Machine-learning estimates, not calculations

- P6/mmm YCu5(11-21) on P63/mmc Ru(0001): surrogate r²SCAN+rVV10 ideal work of separation (W_sep) 3.87 J m⁻²
- Fm3̄m LaBi(100) on P3̄m1 BaMg₂Bi₂(101̄1): surrogate r²SCAN+rVV10 (remark: this method failed a lab check: work of separation) ideal work of separation (W_sep) 0.84 J m⁻²